Output of a DFT surrogate for real and hypothetical materials (not first-principles results):

We ran ML-hybrid DFT (HSE06) on amorphous Si0.07Sb0.15S0.78 (remark: a learned potential made the glass) and found that its predicted band gap excluding tail states is 2.41 eV.

When P6/mmm VB2(10-12)/C2/m CuAl(11-2) is calculated with ML-r2SCAN+rVV10 (remark: this method failed a lab check), the work of separation W_sep is 3.74 J/m2.

When an Ir_Y center in Cs3Y(PO4)2 [P21] is calculated with ML-hybrid DFT (HSE06) (remark: further charges may be stable), the ε(0/1−) − Ev is 3.47 eV.

When K2LiAgCl4 [Imma] is calculated with ML-r2SCAN+rVV10, the electron band mass is 0.48 mₑ.

We ran ML-DFT (r2SCAN) on the In_Sn + Sn_In antisite pair in Ba2In3Sn [Pmm2] (charge: 0) and found that its energy cost of swapping two nearby atoms is 0.04 eV.

We ran ML-rev-vdW-DF2 on YSiS [P3m1] and found that its predicted electronic band gap is 0.00 eV.

We ran ML-DFT (r2SCAN) on a GaMn/a-Al2O3 stack (remark: a learned potential made the glass; this method failed a lab check) and found that its effective work function is 4.11 eV.

We ran ML-DFT (r2SCAN) on NaAgNi2F8 [C2/m] and found that its predicted electronic band gap is 0.34 eV.

We ran ML-DFT (r2SCAN) on Ra2MgPtO6 [Fm-3m] and found that its unscreened plasma frequency ωp from the r²SCAN functional is 1.43 eV.

We ran ML-DFT (r2SCAN) on Sr/GaN(10-10) and found that its interface energy is 0.22 J/m2.

We ran ML-DFT (r2SCAN) on La2Co4Sn4Ge4Ir3 [P-4m2] and found that its G is 61 GPa.

We ran ML-r2SCAN+rVV10 with HSE06 band edges on monolayer MoTe2 on Zn(10-10) (remark: this method failed a lab check) and found that its n-type barrier height is 0.61 eV.

When CaAu5 on GaSb(110) is calculated with ML-r2SCAN with HSE06 band edges (remark: this method failed a lab check), the n-type barrier height is 0.37 eV.

We ran ML-hybrid DFT (HSE06) on Ca18Ga17FeSe18Te27 [P3m1] and found that its predicted electronic band gap is 1.01 eV.

We ran ML-r2SCAN+U and HSE06 on K2FeO4 [Pnma] and found that its high-frequency dielectric constant is 2.84.

When a Te_O center in Al2Si2O7 [Aea2] is calculated with an ML model of the study of a defect (r2SCAN, against HSE06's band edges, with one trapped carrier's self-interaction removed) (remark: further charges may be stable), the defect formation energy at mid-gap under the most favorable growth conditions is 2.15 eV.

We ran an ML model of a dielectric-dependent hybrid+SOC on Ba0.5Ca0.5Hf0.25Ti0.75O3/SrZrO3 on SrHf0.5Ge0.5O3(001) (remark: this method failed a lab check) and found that its band offset CBM(SrZrO3) − CBM(Ba0.5Ca0.5Hf0.25Ti0.75O3) is 1.77 eV.

When Nd2BaO4 [C2/m] is calculated with ML-DFT (r2SCAN), the ε(0) is 20.3.

We ran ML-DFT (r2SCAN) on La9Ga6SbRh6 [C2/m] and found that its G is 22.4 GPa.

When SrMg6MnO8 [P4/mmm] (at 300 kelvin) is calculated with ML-r2SCAN+U, the lattice thermal conductivity κl in the absence of isotopic disorder is 6.4 W/m·K.

We ran an ML model of the study of adsorption in HSE06+D4 (starting from r2SCAN's structures) on the (001) surface of Zr4BN3 [I4/mmm] and found that its E_ads of H2O (HSE06+D4) is -0.66 eV.

We ran ML-DFT (r2SCAN) on a neutral O vacancy in Fe2Mo3O12 [Ia-3d] (O-rich) and found that its energy of formation is 3.82 eV.

We ran ML-DFT (r2SCAN) on Hf2CrBi [P42/mmc] and found that its predicted electronic band gap is 0.00 eV.

We ran ML-r2SCAN+rVV10 on Im-3m Ta(100)/F-43m GaSb(100) (remark: this method failed a lab check) and found that its work of separation W_sep is 3.15 J/m2.